A fitted model's guesses (not first-principles results).

ML-r2SCAN+rVV10 with HSE06 band edges predicts that a cubic TiN(100)/cubic HgF2(100) Schottky contact, fit 4 (remark: this method failed a lab check) has a Φ_Bn of 0.1 eV.
ML-r2SCAN+rVV10 with HSE06 band edges predicts that I4/mmm TaNi2(001) on P4/nmm BaZrN2(001) (remark: this method failed a lab check) has a Φ_Bn of 0.4 eV.
ML-r2SCAN predicts that the TiZn2/Ge(001) interface has an interface energy E_int of 0.6 J m-2.
ML-r2SCAN+rVV10 with HSE06 band edges gives CuZn(110) on Mg-ended KMgF3(001) (cubic perovskite structure) a Φ_Bn of 4.8 eV.
ML-r2SCAN+rVV10 predicts that bilayer CaHfI6 (remark: this method failed a lab check) has a work of separation W_sep of 0.20 J m-2.
ML-r2SCAN+rVV10 gives C10H12N6O4Se2 [P-1] an E_f of -0.2 eV atom⁻¹.
ML-r2SCAN+U gives Rb3MnF7 [P4/mbm] (remark: without LO-TO splitting) a highest-frequency Γ mode without LO–TO splitting of 646 cm^-1.
ML-r2SCAN predicts that K8Ag8YAl7F40(011) surface [P-1] has an ionisation energy of 5.5 eV.